Machine-learning estimates, not calculations

According to estimated HSE06, the Cr interstitial, q = +4 in monoclinic ZrO2 has a migration barrier of 2.16 eV.